ML-r2SCAN+rVV10 gives a Na(110)/SrMoO4(001) (scheelite type) stack (remark: this method failed a lab check) a separation work of 0.53 J/m2.
ML-HSE06 predicts that CoAsO4 (Pnma, orthorhombic) has a high-frequency dielectric constant ε_∞ of 4.25.
ML-HSE06 predicts that Mn4AlGe (Pmc21, orthorhombic) has a predicted energy band gap of 0.00 eV.
ML-r²SCAN predicts that MnFe3Si4 (R3, rhombohedral) has a plasma frequency ω_p of 1.73 eV.